About these data: all values are estimated by a machine-learned model of the named method and are neither calculated nor measured. Some random noise has been added.

The value we adopt for the surrogate HSE06 interstitial-to-cluster binding energy of the complex formed when Hf at an interstitial site joins a single SbV defect in germanium (remark: all defects neutral) is about 2.7 eV.
Note that the surrogate HSE06 attachment energy (one extra neutral interstitial joining a neutral cluster, positive if bound) for the Sn4V cluster in silicon after capturing a single Au interstitial is about 2.7 eV.
For the binding energy (separated minus paired, all defects neutral) for Ba at a site normally held by Si adjacent to an extra B atom between lattice sites in SiGe, ordered as zinc blende (the real alloy is random), the surrogate HSE06 value is 2.5 eV.
Our surrogate HSE06 estimate of the pair binding strength (energy by which the neutral pair lies below its separate neutral constituents) for SiGe, ordered as zinc blende (the real alloy is random) containing one Nb atom in an interstitial position and Sr substituting for Ge as nearest neighbours is about 2.3 eV.
As for a defect pair in SiGe (F-43m) with the S interstitial next to interstitial Co, the neutral-pair binding energy (positive when the pair is more stable than its separate neutral parts) with surrogate HSE06 comes out at about 1.6 eV.
What does surrogate HSE06 give for the neutral-pair binding energy (positive when the pair is more stable than its separate neutral parts) of the 1NN complex of the Al interstitial with a single Cd atom replacing Si in silicon? 2.3 eV.
Entry for the nearest-neighbour pair of a substitutional Cr atom and Ba on the Ge sublattice in Ge (Fd-3m): surrogate HSE06 neutral-state binding energy = about 1.8 eV.
System: a complex of an interstitial Nb atom and one vanadium atom in an interstitial position at nearest-neighbour separation in Si; functional: surrogate HSE06; pair binding strength (energy by which the neutral pair lies below its separate neutral constituents): 0.8 eV.
Modelling silicon containing Se at a site normally held by Si and H occupying one Si site as nearest neighbours (remark: all defects neutral) with surrogate HSE06, one finds that the defect-defect binding energy is 3.0 eV.
In the surrogate HSE06 description of substitutional Fe on the Si site with Zn substituting for Si as its nearest neighbour in SiGe, the pairing energy (isolated neutral defects minus neutral pair, positive if bound) is 0.4 eV.
When Hf substituting for Si adjacent to one Mo atom in an interstitial position in silicon is treated with surrogate HSE06, the defect binding energy (pair and separate parts all uncharged, positive means bound) is 1.5 eV.
Next is SiGe with a single Sr atom replacing Ge sitting right next to a single Cr interstitial, where surrogate HSE06 puts the pair binding energy (neutral charge states, negative if unbound) at about 2.31 eV.
